Estimated by a model fitted to DFT

According to ML-estimated r2SCAN+rVV10, Fm-3m Ca(100) on P63/mmc TaS2(0001) has an ideal work of separation of 2.5 J/m2.
According to ML-estimated r2SCAN+rVV10, the Cu6Sn5(100) (C2/c)/K3Sb(10-11) (P63/mmc) interface (remark: this method failed a lab check: work of separation) has an ideal work of separation of 0.9 J/m2.
At the ML-estimated r2SCAN+rVV10 level, CuPd(110) on SiC(11−20) (4H type) (remark: this method failed its lab check) shows an ideal work of separation of 3.1 J/m2.
According to ML-estimated r2SCAN+rVV10, the TiRe(100) (Pm-3m)/CoAl(110) (Pm-3m) interface has an ideal work of separation of 4.7 J/m2.
At the ML-estimated r2SCAN+rVV10 level, the As(0001) (R-3m)/Pd2B(010) (Pnnm) interface shows an ideal work of separation of 1.3 J/m2.
According to ML-estimated r2SCAN+rVV10, the SrBi2Ta2O9(110) (Cmc21)/CuGaSe2(101) (I-42d) interface has an ideal work of separation of 0.9 J/m2.
According to ML-estimated r2SCAN+rVV10, the Ti3AlN(111) (Pm-3m)/AuSn4(001) (Ccce) interface has an ideal work of separation of 2.5 J/m2.
At the ML-estimated r2SCAN+rVV10 level, the TaS2(0001) (P63/mmc)/TaAs(001) (I41md) interface shows an ideal work of separation of 2.8 J/m2.